Machine-learning estimates for possibly hypothetical materials (not first-principles results)

ML-r²SCAN run on orthorhombic LuPd2Si (space group Pnma, orthorhombic) finished: lowest plasma frequency = 2.13 eV
ML-HSE run on monoclinic CaMgVO6 (space group Cm, monoclinic) finished: birefringence = 0.184